Estimates, from a fitted model

# ML-estimated thermal conductivity [W/(cm K)]; ML-estimated Young modulus [GPa]; ML-estimated rigidity [GPa]; ML-estimated average volume per atom [Å³]
GaScO3 = 0.12 237 90 10.99
Al2SiS = 0.13 91 36 21.3
Re0.995Se0.005Al2 = 0.27 288 120 14.44
CaFe2As1.89P0.11 = 0.029 72 28 17.06
InAsSe3 = 0.009 38.6 15 25.1
Gd3AlO6 [Cmc21] = 0.030 172 67 13.66
SiAg2HgS4 [I-4] = 0.0040 46.9 17 22.0
KY(CrO4)2 = 0.036 61 23 14.67
Sm2GeNCl3O2 = 0.018 78 31 18.84
HEuO2 [R-3m] = 0.052 108 41 11.83
Ti4LiSb2 [I4/mcm] = 0.033 119 47 18.22
Cu2GeO3 = 0.026 68 26 12.28
Cs0.6Rb0.4F = 0.0079 29.9 11 25.1
Ba2Tb3In7Pt5 = 0.16 91 34 23.7
Nb2FeS4 = 0.030 137 55 17.03
Mg0.2Pb0.8O1.968 = 0.061 143 55 13.07